crystal & space group & method & E_g (r2SCAN, no SOC) [eV] \\
\hline
C16H16Cl2GaSrO3 & P-1 & ML-DFT-r2SCAN & 2.96 \\